Properties predicted by machine learning for materials that may not exist.

formula; space group; functional; largest longitudinal g [mV m/N]
BaMnPb2S4; I-4; ML-r2SCAN and HSE06; 100
LuInP2O8; I-4m2; ML-r2SCAN; 10
ZrVO4; Pmn21; ML-r2SCAN+U and HSE06; 22
ordered CuAl0.5Ga0.5TeSe; C2; ML-r2SCAN+rVV10 and r2SCAN; 6
CuAlCr4S8; Cm; ML-r2SCAN and HSE06; 8
CaZnSSe; P63mc; ML-r2SCAN; 101
Al2TeSe2; R3m; ML-r2SCAN+rVV10 and r2SCAN; 50
GaCo4AuS8; F-43m; ML-r2SCAN; 8